# A fitted model's guesses for real and hypothetical materials

compound; space group; system; functional; remark; result
alumotantite (aluminium tantalate); -; vanadium incorporated on the Al sublattice; an ML model of the study of a defect (r²SCAN, against HSE06's band edges); further charges may be stable; defect's formation energy in mid-gap, under the growth that favours it -0.10 eV
zirconia (111) [Fm-3m]/strontium titanate (100) [Pm-3m] junction; -; -; ML-r²SCAN+rVV10 with HSE06 band edges; -; valence offset (film less substrate) -0.33 eV
Zr9Zn4Ga8B12Mo6; P31m; -; ML-r2SCAN; -; bulk modulus 163 GPa
non-crystalline Si0.82W0.18O2.18; -; -; ML-r²SCAN+rVV10; a learned potential made the glass; formation energy -2.78 eV/atom
TiTc2Ge; Fm-3m; -; ML-r2SCAN; -; shear modulus 86 GPa
InGa3N4; Cm; Si incorporated on the Ga sublattice (SiGa); ML-HSE06; further charges may be stable; transition level above valence band (+1/0) 2.14 eV
phosphorus (010) [Cmce] on top of barium oxide (100) [Fm-3m]; -; -; ML-r²SCAN+rVV10; this method failed a lab check; work of separation 0.40 J/m²
strontium telluride (100) [Fm-3m]/alumina (01-12) [R-3c] junction, coincidence cell 2; -; -; ML-r²SCAN+rVV10 with HSE06 band edges; -; valence offset (film less substrate) 3.47 eV
silicon (111) with an erbium arsenide overlayer, with segregated Se; -; -; ML-r²SCAN with HSE06 band edges; "this method failed a lab check; 4f levels left out"; electron barrier 0.42 eV
amorphous zirconia with a largely disordered Pb3Ti metal gate, with 4.5 O/nm² at the interface; -; -; ML-r2SCAN; a learned potential made the glass; unrelaxed work of separation 2.96 J/m²
SnZr3O8; P32; vacancy on the Zr sublattice (VZr), at the defect's most favorable μ limit; ML-r²SCAN with HSE06 band edges; further charges may be stable; formation energy with Fermi level in mid gap 3.36 eV
titanium (10-11) [P63/mmc] on top of yttrium monosilicide (111) [Cmcm], coincidence cell 2; -; -; ML-r²SCAN+rVV10; this method failed a lab check; work of separation 3.11 J/m²
Zr2ScIr4Ga3; P-4m2; -; ML-r2SCAN; -; plasma frequency 3.42 eV
Na2Sr3Pt; P42/nmc; -; ML-r2SCAN; -; resistivity at 300 K 16.2 μΩ cm
BaCaZnAs2; Cmc21; -; ML-r²SCAN+rVV10; -; electron effective mass 0.33 m_e
I4/mcm TlInSe2(100) on Cmc21 Si2N2O(100); -; -; ML-r²SCAN+rVV10 with HSE06 band edges; -; valence offset (film less substrate) 2.18 eV